These calculated values have been blurred a little, so none is exact.

Approximate r2SCAN (VASP, unrelaxed, k points: 4, spin orbit: False) | Sb for Si in plane 4 (site 1, with 4 Si as neighbours) at a contact of amorphous Ti0.50Si0.50 on Si, sample 14 | segregation energy from the bulk | -0.25 eV
The electron barrier that approximate r2SCAN+rVV10 with HSE06 band edges assigns to the Hf(10-10)–1L-MoTe<sub>2</sub> interface (remark: this method failed a lab check: a barrier's change between two contacts, against spectra) is about 0.45 eV.
With exchange and correlation described by approximate DFT-r2SCAN, the lowest energy found relative to the nearest pair (charge -1, 3.23 Å apart) for the cadmium-arsenic pair (Cd<sub>Ga</sub>–As<sub>N</sub>) in hexagonal GaN (remark: As_N–Cd_Ga can rearrange into a lower defect) is about -0.6 eV.
The entry for the strontium-hafnium pair (Sr<sub>La</sub>–Hf<sub>La</sub>) in A-La<sub>2</sub>O<sub>3</sub> records the approximate DFT-HSE06 transition level above valence band (-1/-2) as about 4.31 eV.
The value we adopt for the approximate DFT-r2SCAN unrelaxed work of separation of crystalline PtW on amorphous HfSiO4 (remark: a learned potential made the glass) is about 2.0 J/m².
In approximate DFT-HSE06, the binding energy (positive if they attract) (Si_As(-1) + v_B(0) → Si_As–v_B(-1)) associated with the vacancy-silicon pair (V<sub>B</sub>–Si<sub>As</sub>) in c-BAs is about 0.40 eV.
As for F-43m ZnS(110) on R-3m CsICl2(01-12), the conduction offset (film less substrate) with approximate r2SCAN+rVV10 with HSE06 band edges comes out at 1.2 eV.
The approximate r2SCAN+rVV10 number for the work of separation of R3m InGaZnO4(11-20) on R-3m TlBiS2(01-12) is 1.17 J/m².
Applied to N on O's site in α-Al2O3 (R-3c), approximate DFT-HSE06 gives the transition level above valence band (0/-1) as about 2.14 eV.
In the case of P on Si's site next to a vacancy of Si in diamond cubic Si (Fd-3m), the lowest energy found relative to the nearest pair (charge +1, 4.52 Å apart) from approximate DFT-r2SCAN is about 0.8 eV.
If approximate DFT-r2SCAN is used for the HfO<sub>2</sub>/Ba<sub>3</sub>In interface (remark: a learned potential made the glass), the resulting unrelaxed work of separation is about 2.6 J/m².
Approximate DFT-r2SCAN predicts the migration barrier (along [0 0 1]) for diffusion of interstitial gallium in α-quartz SiO<sub>2</sub> (P3<sub>2</sub>21, triply positive) to be 0.80 eV.
With the approximate DFT-HSE06 functional, the binding energy (positive if they attract) (between neutral defects) for the nitrogen-aluminum pair (N<sub>O</sub>–Al<sub>Si</sub>) in zircon-type HfSiO<sub>4</sub> works out to 1.4 eV.
Note that the approximate DFT-HSE06 binding energy (positive if they attract) (between neutral defects) for the tin-sulfur pair (Sn<sub>Hf</sub>–S<sub>O</sub>) in monoclinic HfO<sub>2</sub> (P2<sub>1</sub>/c) (remark: a level of S_O–Sn_Hf may be missing) is about 0.12 eV.
